ML estimates for materials that may not exist (not first-principles results).

* MgAl2Se4(0001)/KDyS2(0001) stack: ML-r2SCAN+rVV10 with HSE06 band edges (remark: 4f levels left out) valence band offset of MgAl2Se4 with respect to KDyS2 -1.7 eV
* P63/mmc BaAgP(0001) on P63/mmc MoSe2(0001), fit 2: ML-r2SCAN+rVV10 with HSE06 band edges valence band offset of BaAgP with respect to MoSe2 1.2 eV
* TiO2(100) (P4_2/mnm)/cubic SrZrO3(110) stack, lattice match 2: ML-r2SCAN+rVV10 with HSE06 band edges valence band offset of TiO2 with respect to SrZrO3 0.3 eV
* Pm-3m Mg3NF3(100) on P4/nmm LaCuOSe(100): ML-r2SCAN+rVV10 with HSE06 band edges valence band offset of Mg3NF3 with respect to LaCuOSe -1.8 eV
* RbNdO2(10-14)/hexagonal MoTe2(0001) stack: ML-r2SCAN+rVV10 with HSE06 band edges (remark: 4f levels left out) valence band offset of RbNdO2 with respect to MoTe2 -0.2 eV
* AgScO2(0001)/Sr3GaN3(10-11) stack: ML-r2SCAN+rVV10 with HSE06 band edges valence band offset of AgScO2 with respect to Sr3GaN3 -1.2 eV
* ilmenite-type CaSnO3(0001)/Rb3AuO(110) stack: ML-r2SCAN+rVV10 with HSE06 band edges valence band offset of CaSnO3 with respect to Rb3AuO -2.7 eV
* ScTaO4(010)/Bi4Si3O12(100) stack: ML-r2SCAN+rVV10 with HSE06 band edges valence band offset of ScTaO4 with respect to Bi4Si3O12 -0.4 eV
* hexagonal ZnS(10-10) [4H polytype]/BaS3(001) stack, lattice match 2: ML-r2SCAN+rVV10 with HSE06 band edges valence band offset of ZnS with respect to BaS3 0.0 eV
* Sb2TeSe2(0001)/AlInP2(100) [zincblende (110)] stack: ML-r2SCAN+rVV10 with HSE06 band edges valence band offset of Sb2TeSe2 with respect to AlInP2 0.3 eV
* Pb3O4(100)/CaF2(111) stack: ML-r2SCAN+rVV10 with HSE06 band edges valence band offset of Pb3O4 with respect to CaF2 3.5 eV
* MgWO4(110)/InGaN2(100) [wurtzite (11-20)] stack: ML-r2SCAN+rVV10 with HSE06 band edges valence band offset of MgWO4 with respect to InGaN2 -2.4 eV
* GdNbO4(110)/SrTiO3(110) stack: ML-r2SCAN+rVV10 with HSE06 band edges (remark: 4f levels left out) valence band offset of GdNbO4 with respect to SrTiO3 -0.3 eV
* Zn2SnO4(001) [spinel (100)]/CaTiO3(001) stack: ML-r2SCAN+rVV10 with HSE06 band edges valence band offset of Zn2SnO4 with respect to CaTiO3 0.7 eV
* SrTiN2(001)/Cs2HgO2(001) stack: ML-r2SCAN+rVV10 with HSE06 band edges valence band offset of SrTiN2 with respect to Cs2HgO2 2.3 eV
* PbSe(100)/ZnSnAs2(110) stack: ML-r2SCAN+rVV10 with HSE06 band edges valence band offset of PbSe with respect to ZnSnAs2 0.0 eV
* AlN(0001)B/CdP2(100) stack: ML-r2SCAN+rVV10 with HSE06 band edges valence band offset of AlN with respect to CdP2 -1.8 eV
* Fm-3m PbSe(110) on P21/c Ca3WO6(10-1): ML-r2SCAN+rVV10 with HSE06 band edges valence band offset of PbSe with respect to Ca3WO6 3.0 eV
* AuBr(001)/KI(110) stack: ML-r2SCAN+rVV10 with HSE06 band edges valence band offset of AuBr with respect to KI 0.3 eV
* Pnnm InS(010) on I-4 ZnIn2Se4(100): ML-r2SCAN+rVV10 with HSE06 band edges valence band offset of InS with respect to ZnIn2Se4 0.1 eV
* R-3c AlF3(01-12) on F-43m BeS(110): ML-r2SCAN+rVV10 with HSE06 band edges valence band offset of AlF3 with respect to BeS -5.6 eV
* P63mc InN(11-20) on I4122 CdAs2(110): ML-r2SCAN+rVV10 with HSE06 band edges valence band offset of InN with respect to CdAs2 -0.8 eV
* P42/mnm FeGa3(001) on P-3m1 La2O2S(0001), fit 2: ML-r2SCAN+rVV10 with HSE06 band edges valence band offset of FeGa3 with respect to La2O2S 2.2 eV
* ZnF2(101)/Cu2ZnSnS4(100) stack: ML-r2SCAN+rVV10 with HSE06 band edges valence band offset of ZnF2 with respect to Cu2ZnSnS4 -3.8 eV
* ScAlN2(110) [wurtzite (10-10)]/orthorhombic BaTiO3(010) stack: ML-r2SCAN+rVV10 with HSE06 band edges valence band offset of ScAlN2 with respect to BaTiO3 2.2 eV
* ZnSnSb2(110)/SrNb2O6(010) stack: ML-r2SCAN+rVV10 with HSE06 band edges valence band offset of ZnSnSb2 with respect to SrNb2O6 3.9 eV
* ZnGa2O4(111)/AgGaS2(103) stack: ML-r2SCAN+rVV10 with HSE06 band edges valence band offset of ZnGa2O4 with respect to AgGaS2 -1.7 eV
* PbTi3O7(101)/RbErO2(10-14) stack: ML-r2SCAN+rVV10 with HSE06 band edges (remark: 4f levels left out) valence band offset of PbTi3O7 with respect to RbErO2 0.1 eV
* AlGaN2(010) [wurtzite (10-10)]/BiOI(001) stack: ML-r2SCAN+rVV10 with HSE06 band edges valence band offset of AlGaN2 with respect to BiOI 0.5 eV
* CuInS2(103)/ZnTe(100) stack: ML-r2SCAN+rVV10 with HSE06 band edges valence band offset of CuInS2 with respect to ZnTe -0.2 eV
* SrSnO3(001)/BiCuS2(001) stack: ML-r2SCAN+rVV10 with HSE06 band edges valence band offset of SrSnO3 with respect to BiCuS2 -2.2 eV
* Sm2O2S(0001)/CaIn2P2(0001) stack: ML-r2SCAN+rVV10 with HSE06 band edges (remark: 4f levels left out) valence band offset of Sm2O2S with respect to CaIn2P2 -2.4 eV